Estimates from a network trained on simulations for real and hypothetical materials (not calculations).

Within ML-r²SCAN+rVV10 with HSE06 band edges, the F4̄3m BP(110)/P4̄m2 InGaP₂(100) [zincblende (110)] heterojunction is found to have a valence offset (film less substrate) of 0.23 eV.
a Mo₃Y electrode on HfO₂ was studied in ML-r2SCAN meta-GGA (remark: a learned potential made the glass), where its unrelaxed work of separation equals 3.18 J/m².